compound; space group; functional; max. longitudinal piezo coefficient e [C/m2]
Rb₂MgI₄; No. 4; ML-r2SCAN+rVV10 and r2SCAN; 0.24
Cu2AsO3(PO4); Cm; ML-r2SCAN and HSE06; 0.59
CrSnRuO₆; No. 102; ML-PBEsol+U; 0.25
K2ZnSiO4; I-4; ML-r2SCAN; 0.41
Rb3Co2F7; C2; ML-r2SCAN+U and HSE06; 0.02
AlIn₂As₂P; No. 146; ML-r2SCAN; 0.07
BaAg₂TiO₃Te; No. 1; ML-r2SCAN+rVV10 and r2SCAN; 0.59
Na3Sr3Sb2As; I-4; ML-r2SCAN+rVV10 and r2SCAN; 0.12
Au₂OF₅; No. 1; ML-r2SCAN+U and HSE06; 0.29
ScZrTaO₆; No. 102; ML-r2SCAN; 0.14
Zr₇TiNb₄O₂₇; No. 1; ML-r2SCAN; 1.72
LiInGe; No. 216; ML-r2SCAN; 0.11
potassium hexafluoroplatinate(IV); No. 150; ML-r2SCAN; 0.07
CaBi5O9; P1; ML-r2SCAN+rVV10 and HSE06; 2.58
Ba₂BP; No. 122; ML-r2SCAN; 0.19
CdBeS₂; No. 33; ML-r2SCAN; 0.26
MgHg₅SO₅; No. 1; ML-r2SCAN; 0.26
Li₄Y₄BiMo₃S₁₄; No. 160; ML-r2SCAN+rVV10 and r2SCAN; 0.28
NbRhMoO6; Cm; ML-r2SCAN+U and HSE06; 1.85
Al₂O₂F₃; No. 9; ML-r2SCAN+U and HSE06; 0.30
MoN₂H₂; No. 160; ML-r2SCAN; 0.99
SrMg₂Zr₂O₇; No. 1; ML-r2SCAN; 1.48
KBiP₄O₁₂; No. 4; ML-r2SCAN; 0.57
Mn₂Ag₄Ge₃S₁₀; No. 4; ML-r2SCAN; 0.20